formula & symmetry & method & remark & result \\
\hline
SrCaMo$_2$O$_8$ & #119 & ML-DFT (r2SCAN) & - & static ε$_r$ 8 \\
Co(10$\bar{1}$0)–single-layer WSi$_2$N$_4$ interface & - & ML-r²SCAN+rVV10 with HSE06 band edges & this method failed a lab check & electron barrier height 0.5 eV \\